Estimates from a network trained on simulations for materials that may not exist.

| compound | symmetry | functional | remark | top zone-centre optical mode [1/cm] |
|---|---|---|---|---|
| La$_6$MgAl$_{14}$Cu$_2$Au$_2$ | P4/mbm, #127 | ML-r²SCAN | without LO-TO splitting | 343 |
| TlF | Pbcm | ML-r2SCAN+rVV10 | without LO-TO splitting | 252 |